The (031) surface of Pt4Au5P (Amm2) was studied in ML-r2SCAN, where its surface energy per unit area equals 1.11 J/m².
NbV5Ir2 (P-4m2) was studied in ML-r2SCAN, where its incompressibility equals 254 GPa.
Within ML-r2SCAN, the cubic ScIr2Si(210) surface (Fm-3m, No. 225) is found to have a surface energy per unit area of 1.14 J/m².
The (100) surface of Ba3Pt7AuC2 (Pm) was studied in ML-r2SCAN, where its E_vac − E_F equals 3.13 eV.
a Bi (0001) coating on Sr-terminated SrHfO3 (101) was studied in ML-r2SCAN+rVV10 with HSE06 band edges, where its electron injection barrier equals 3.53 eV.
Within ML-r2SCAN, Rh at infinite dilution in hexagonal rhenium (P63/mmc, No. 194) is found to have a ΔH_sol (elemental solute reference) of -0.47 eV.
Te0.45S0.37Al0.18 glass was studied in ML-r2SCAN (remark: a learned potential made the glass), where its static k value equals 21.3.
HgCdTe2 (001) [zincblende (100)] covered by orthorhombic BiVO4 (010) was studied in ML-r2SCAN+rVV10 with HSE06 band edges, where its VBO (BiVO4 relative to HgCdTe2) equals -2.93 eV.